Estimates, from a fitted model

# ML-estimated tensile modulus [GPa]; ML-estimated mean atomic volume [Å³ per atom]; ML-estimated bulk modulus B [GPa]; ML-estimated Debye temperature Θ_D [K]; ML-estimated enthalpy of formation from the elements [eV/at.]
Na₂P₇H₂₇C₉ is 13 11.41 9 276 -0.07
Ni₄Sn₁.₀₅Sb₁₀.₉₅ is 110 22.4 90 250 -0.19
Ni₀.₁₃Cu₀.₈₇ is 150 11.67 150 359 0.00
SnGe3Se4 is 40 24.2 35 205 -0.33
Cu₁.₉₂O₀.₉₆N₀.₁₁₀₄As₀.₀₀₉₆ is 36 13.14 100 212 -0.49
V0.54Te0.37Si0.0036Al0.0864 is 80 19.58 61 268 -0.40
Nb₁.₄₄Mn₁.₅₆ is 220 14.39 170 423 -0.14
Zr₁.₆₅Ni₂Sn₁.₃₅ is 180 16.93 140 353 -0.64
Mn0.3Ir0.7B is 300 9.84 290 392 -0.33
NB₁.₉₆Ga₀.₀₁ is 280 8.58 130 1066 -0.69
Ti₃CoC₂ is 270 11.64 190 600 -0.74
Ti₀.₁₇V₀.₈₃C is 470 9.42 280 937 -0.61
K₃TlCl₆ is 17 29.4 15 158 -1.70
Mo0.297Os0.033I0.22Al0.45 is 100 20.2 64 280 -0.39
Ag₂Se₀.₉₇S₀.₀₃ is 35 20.2 66 154 -0.13
KLiNdNbO5 is 110 13.81 80 410 -2.99